ML-r2SCAN meta-GGA gives CaMn5Rh2 (Immm) a K_0 of 83 GPa.
ML-r2SCAN meta-GGA predicts that LiSm3Ta2W2O16 (P2/c) has a K_0 of 122 GPa.
ML-r2SCAN meta-GGA gives RuCr(BO3)2 (R-3) a K_0 of 224 GPa.
ML-r2SCAN meta-GGA gives ZnIr5Ge2 (P-421m) a K_0 of 261 GPa.